Learned estimates of DFT results for real and hypothetical materials (not first-principles results).

[ML-DFT-r2SCAN] orthorhombic Sr₂Al₂O₅ (space group Cmm2): high-frequency relative permittivity = 3.02